A fitted model's guesses for materials that may not exist

| crystal | symmetry | system | theory | remark | result |
|---|---|---|---|---|---|
| amorphous As42Ge15S43 | - | - | an ML model of a learned potential | - | density 3.4 g/cm³ |
| BaSi2 | I41/amd | (001) surface | ML-DFT (r2SCAN) | - | work function 3.0 eV |
| amorphous SiBOxNy (Si:B = 81:19, O:N = 24:76) | - | - | ML-r2SCAN+rVV10 | a learned potential made the glass | Young's modulus 205 GPa |
| junction between AlAs1−xPx (x = 0.25) and MgS, strained to Al0.5625Ga0.4375P (001) | - | - | ML-HSE06 with spin–orbit coupling | this method failed a lab check | electron barrier from the first layer into the second 0.4 eV |
| amorphous Ge0.32As0.19Te0.42S0.07 | - | - | ML-DFT (r2SCAN) | a learned potential made the glass | static dielectric constant 21 |
| WP2 on Si(001), with segregated Pd | - | - | ML-DFT (r2SCAN) | - | interface energy 1.1 J/m² |
| Cu3VTi4 (101) | No. 140 | - | ML-DFT (r2SCAN) | - | adsorption energy of H by r2SCAN -1.1 eV |
| Au2Ca4BaO8 | No. 139 | Ba-on-Au antisite | ML-hybrid DFT (HSE06) | further charges may be stable | transition level above valence band (0/-1) 1.2 eV |
| HfNBr | No. 166 | - | ML-r2SCAN+rVV10 | without LO-TO splitting | highest zone-center phonon 650 cm-1 |
| Y2O3 | No. 114 | O vacancy, in the growth that favours it most | ML-r2SCAN with HSE06 band edges | further charges may be stable | formation energy with Fermi level in mid gap -2.3 eV |
| film of cubic ZnS(110) on orthorhombic RuP2(101) | - | - | ML-r2SCAN+rVV10 | this method failed a lab check | work of separation 1.0 J/m² |
| As2O | No. 64 | - | ML-rev-vdW-DF2 | - | predicted band gap 0.1 eV |
| Fm-3m YN(100) on P63/mmc Zr2N2S(0001) | - | - | ML-r2SCAN+rVV10 | this method failed a lab check | work of separation 1.3 J/m² |
| P4/nmm SrHCl(001) on R-3m KLuS2(10-14) | - | - | ML-r2SCAN+rVV10 with HSE06 band edges | - | valence offset (film less substrate) -1.2 eV |
| Cr2GeS3 | P-1 | (01-1) surface, from the bulk band edges | ML-hybrid DFT (HSE06) | - | ionization potential 5.4 eV |
| Ni19Ga22Pr3 (001) | No. 2 | - | an ML model of the study of adsorption in HSE06 (starting from r2SCAN's structures) | - | adsorption energy of H by HSE06 -0.4 eV |